Rough figures, taken from calculations and perturbed at random.

In this work, the highest saddle-point energy for solute jumps for diffusion of the As_Si-V_Si complex in diamond-cubic elemental silicon (Fd3̄m, #227, charge state -1, unpaired electrons: 2) (remark: If the spin changes on the way, to 0 unpaired electrons, the barrier in r2SCAN could be as low as 1.15 eV; If the spin changes on the way, to 0 unpaired electrons, the barrier in HSE06 could be as low as 1.19 eV) at the approximate DFT-r2SCAN level is 1.0 eV.
The approximate DFT-r2SCAN result for the highest saddle-point energy for solute jumps of diffusion of the Re_Ti-V_Ti complex in rock salt titanium(III) nitride (Fm3̄m, #225) is about 3.36 eV.
[approximate DFT-r2SCAN] The highest saddle-point energy for solute jumps for diffusion of the Zr_Ga-V_Ga complex in wurtzite gallium mononitride (P6₃mc, #186, charge state -2) is about 0.50 eV.
We consider diffusion of the Nb_Ti-V_Ti complex in rock salt titanium(IV) carbide (Fm3̄m, #225) (remark: The search reached its limit of time before it had tried every likely hop, so a lower path is likelier than usual; The C atoms round a vacancy of Ti can bond to each other in many ways, of which a search meets only some), for which the approximate DFT-r2SCAN highest saddle-point energy for solute jumps is about 6.99 eV.
With approximate DFT-HSE06, the highest saddle-point energy for solute jumps for diffusion of the Ga_Ti-V_Ti complex in anatase titanium(IV) oxide (I4₁/amd, #141, charge state -5) (remark: The guest and the vacancy have formal charges of one sign, so they may repel, and be kept together only by the definition) is 1.79 eV.
The highest saddle-point energy for solute jumps obtained with approximate DFT-HSE06 for diffusion of the Sc_Zn-V_Zn complex in zinc blende ZnTe (F4̄3m, #216, charge state -1) is about 1.11 eV.
Modelling diffusion of the As_Si-V_Si complex in 4H-carborundum (P6₃mc, #186, charge state +1) (remark: The program warned of excitonic_instability at the lowest form or on the highest hop, so an electronic state may not be the lowest; At the highest saddle the closed shell isn't the lowest electronic state; If the spin changes on the way, to 2 unpaired electrons, the barrier in r2SCAN could be as low as 5.51 eV) with approximate DFT-r2SCAN, one finds that the highest saddle-point energy for solute jumps is 5.98 eV.
Entry for diffusion of the N_O-V_O complex in rhombohedral lithium metatantalate (R3c, #161, charge state +1): approximate DFT-HSE06 highest saddle-point energy for solute jumps = 2.40 eV.
Note that the approximate DFT-HSE06 highest saddle-point energy for solute jumps for diffusion of the Sb_As-V_As complex in ordered zinc blende GaInAs₂ (P4̄m2, #115, charge state +1) is about 3.07 eV.
Next is diffusion of the As_Te-V_Te complex in zinc blende cadmium(II) telluride (F4̄3m, #216, charge state +1), where approximate DFT-r2SCAN puts the highest saddle-point energy for solute jumps at 1.57 eV.
